Rough figures, taken from calculations and perturbed at random.

In the case of C2 BaTi2O5(10-1) on P-4m2 Ga2AsP(100) [zincblende (110)], the valence-band edge of the film above that of the substrate from approximate r2SCAN+rVV10 with HSE06 band edges is about -2.45 eV.
The approximate r2SCAN+rVV10 with HSE06 band edges value of the valence-band edge of the film above that of the substrate for YNiSb(110) on HfSiO₄(101) is 4.93 eV.
Property: valence-band edge of the film above that of the substrate; system: LiNbO₂(0001) on Ta₃N₅(001); approximate r2SCAN+rVV10 with HSE06 band edges value: about 1.16 eV.
For LiBr(100) on Mg₃Sb₂(0001), approximate r2SCAN+rVV10 with HSE06 band edges gives the valence-band edge of the film above that of the substrate as about -3.52 eV.
